Calculated results with some random noise added

1. wurtzite AlN (P63mc), sulfur-for-nitrogen substitution neighboring a boron-for-aluminum substitution: approximate DFT-HSE06 binding energy (positive if they attract) (between neutral defects) 1.06 eV
2. HfO2 (Pca21), scandium-for-hafnium substitution neighboring a magnesium-for-hafnium substitution: approximate DFT-HSE06 (remark: the host may rearrange around Mg_Hf(0)) binding energy (positive if they attract) (between neutral defects) 1.03 eV
3. InGaZnO4 (P2/m), oxygen vacancy defect neighboring a silicon-for-gallium substitution, an ordered alloy: approximate DFT-HSE06 binding energy (positive if they attract) (Fermi level at the valence band's top) -0.37 eV
4. MgO (Fm-3m), Al on Mg's site next to Ti on Mg's site: approximate DFT-HSE06 binding energy (positive if they attract) (Fermi level at the conduction band's bottom) 0.02 eV
5. diamond (C), substitutional sulfur atom neighboring a substitutional nitrogen atom: approximate DFT-HSE06 (remark: N_C–S_C(-1) has rearranged away from the named sites) binding energy (positive if they attract) (N_C(-1) + S_C(0) → N_C–S_C(-1)) 3.55 eV
6. 4H-SiC, carbon-on-silicon antisite neighboring a carbon-on-silicon antisite: approximate DFT-HSE06 binding energy (positive if they attract) (C_Si(0) + C_Si(0) + 2 h⁺ → C_Si–C_Si(+2)) 0.22 eV
7. theta-Al2O3, hafnium-for-aluminum substitution neighboring a hafnium-for-aluminum substitution: approximate DFT-HSE06 binding energy (positive if they attract) (Hf_Al(+1) + Hf_Al(+1) → Hf_Al–Hf_Al(+2)) -0.1 eV
8. alpha-GaN, gallium vacancy defect neighboring a zinc-for-gallium substitution: approximate DFT-HSE06 (remark: Zn_Ga–v_Ga can rearrange into a lower defect) binding energy (positive if they attract) (Zn_Ga(-1) + v_Ga(-2) → Zn_Ga–v_Ga(-3)) -0.87 eV
9. beta-Si3N4 (P63/m), nitrogen vacancy defect neighboring an aluminum-for-silicon substitution: approximate DFT-HSE06 binding energy (positive if they attract) (Fermi level at mid-gap) 1.66 eV
10. zinc-blende GaAs, boron-for-gallium substitution neighboring a boron-for-gallium substitution: approximate DFT-HSE06 binding energy (positive if they attract) (Fermi level at mid-gap) 0.01 eV
11. HfZrO4 (Pc), La on Hf's site next to W on Hf's site, an ordered alloy: approximate DFT-HSE06 binding energy (positive if they attract) (La_Hf(-1) + W_Hf(+2) → La_Hf–W_Hf(+1)) 0.68 eV
12. alpha-quartz SiO2 (P3221), interstitial sodium atom neighboring a carbon-for-oxygen substitution: approximate DFT-HSE06 (remark: C_O–Na_i(+1) is lower with its parts further apart) binding energy (positive if they attract) (C_O(0) + Na_i(+1) → C_O–Na_i(+1)) 0.04 eV
13. c-Si, interstitial nitrogen atom neighboring a substitutional sulfur atom: approximate DFT-HSE06 binding energy (positive if they attract) (S_Si(+1) + N_i(-1) → S_Si–N_i(0)) 1.82 eV
14. h-BN (P63/mmc), magnesium-for-boron substitution neighboring a magnesium-for-boron substitution: approximate DFT-HSE06 (remark: the host may rearrange around Mg_B–Mg_B(+1); Mg_B–Mg_B can rearrange into a lower defect) binding energy (positive if they attract) (Mg_B(0) + Mg_B(+1) → Mg_B–Mg_B(+1)) 2.5 eV
15. hexagonal La2O3 (P-3m1), Al on La's site next to Hf on La's site: approximate DFT-HSE06 binding energy (positive if they attract) (Fermi level at the conduction band's bottom) -0.13 eV
16. monoclinic Ga2O3, magnesium-for-gallium substitution neighboring a germanium-for-gallium substitution: approximate DFT-HSE06 binding energy (positive if they attract) (Ge_Ga(+1) + Mg_Ga(0) → Ge_Ga–Mg_Ga(+1)) 0.19 eV
17. rutile (TiO2), oxygen vacancy defect neighboring a niobium-for-titanium substitution: approximate DFT-HSE06 (remark: sensitive to the host's soft mode) binding energy (positive if they attract) (Fermi level at the host's own trapped electron's level) -0.58 eV
18. m-ZrO2, magnesium-for-zirconium substitution neighboring a magnesium-for-zirconium substitution: approximate DFT-HSE06 (remark: the host may rearrange around Mg_Zr–Mg_Zr(-1)) binding energy (positive if they attract) (Mg_Zr(-1) + Mg_Zr(0) → Mg_Zr–Mg_Zr(-1)) 1.52 eV